Machine-learning estimates, not calculations

According to ML-predicted r2SCAN+rVV10, CoAl(110)/Zr-ended CaZrO₃(010) (remark: this method failed a lab check: a work of adhesion's change between two substrates) has a work of separation of 1.44 J/m2. At the ML-predicted r2SCAN+rVV10 level, Pt(110) on a Co₂FeAl(110) substrate shows a work of separation of 4.85 J/m2. According to ML-predicted r2SCAN+rVV10, Sc₅Si₃(10-10) on a MgSe(100) substrate (remark: this method failed a lab check: work of separation) has a work of separation of 1.36 J/m2. According to ML-predicted r2SCAN+rVV10, P63/mmc Sr(10-11) on P42/mnm CoGa3(111) has a work of separation of 1.91 J/m2. According to ML-predicted r2SCAN+rVV10, Nb₃Te₄(10-10) on a Rh(100) substrate has a work of separation of 2.55 J/m2. According to ML-predicted r2SCAN+rVV10, Fm-3m NbN(100) on C2/m Nb6C5(11-1) has a work of separation of 2.9 J/m2. According to ML-predicted r2SCAN+rVV10, NiB(110) on a CrB₄(001) substrate has a work of separation of 3.72 J/m2. According to ML-predicted r2SCAN+rVV10, NbIr(110) on a TaN(11-20) (P-62m) substrate has a work of separation of 3.88 J/m2. According to ML-predicted r2SCAN+rVV10, hexagonal Si₃N₄(10-10) on a CaP(10-10) substrate has a work of separation of 3.09 J/m2. At the ML-predicted r2SCAN+rVV10 level, WSi₂(001) on a V₃B₂(201) substrate shows a work of separation of 4.2 J/m2. According to ML-predicted r2SCAN+rVV10, TiS₃(001) on a CaZn₂As₂(10-11) substrate has a work of separation of 0.45 J/m2. At the ML-predicted r2SCAN+rVV10 level, Ag(111)/B-ended MoB₂(0001) (remark: this method has passed no lab check, and failed one on pairs that react) shows a work of separation of 2.25 J/m2. At the ML-predicted r2SCAN+rVV10 level, ZrW₂(110) on an Y₂C(0001) substrate shows a work of separation of 2.75 J/m2. At the ML-predicted r2SCAN+rVV10 level, CuAl₂(110) on an AlB2-type YSi₂(10-10) substrate shows a work of separation of 1.89 J/m2. According to ML-predicted r2SCAN+rVV10, Pb(111)/RuB₂(210) (remark: this method has passed no lab check, and failed one on pairs that react) has a work of separation of 1.59 J/m2. According to ML-predicted r2SCAN+rVV10, HfSi(210) on a RbI(100) substrate (remark: this method failed a lab check: work of separation) has a work of separation of 0.53 J/m2. According to ML-predicted r2SCAN+rVV10, Ta₄AlC₃(0001) on a VFeSb(110) substrate (remark: this method failed a lab check: work of separation) has a work of separation of 4.11 J/m2. At the ML-predicted r2SCAN+rVV10 level, C2/c Ba2ZnO3(001) on Pbca PdS2(001) shows a work of separation of 0.6 J/m2. According to ML-predicted r2SCAN+rVV10, YPt₃(110) on a CuGaO₂(01-12) substrate (remark: this method failed a lab check: work of separation) has a work of separation of 1.73 J/m2. At the ML-predicted r2SCAN+rVV10 level, Zr(0001)/N-ended Ta₂N(0001) (remark: this method has passed no lab check, and failed one on pairs that react) shows a work of separation of 4.64 J/m2. According to ML-predicted r2SCAN+rVV10, Fm-3m LaBi(100) on Fm-3m PrN(100) (remark: this method failed a lab check: work of separation) has a work of separation of 0.79 J/m2. At the ML-predicted r2SCAN+rVV10 level, NbPd₃(112) on a RbErS₂(10-14) substrate (remark: this method failed a lab check: work of separation) shows a work of separation of 1.24 J/m2. According to ML-predicted r2SCAN+rVV10, Cmcm Pd3Te2(010) on Fd-3m YPt2(110) has a work of separation of 2.8 J/m2. At the ML-predicted r2SCAN+rVV10 level, Ba(110) on MoB2(10−14) (rhombohedral MoB2 structure) (remark: this method has passed no lab check, and failed one on pairs that react) shows a work of separation of 2.11 J/m2.